Crystal	Symmetry	Theory	Static dielectric constant
Rb2NaWF6	Fm-3m	ML-r2SCAN+U and HSE06	6.42
Mg3MnH7	P63/mmc	ML-r2SCAN and HSE06	12.5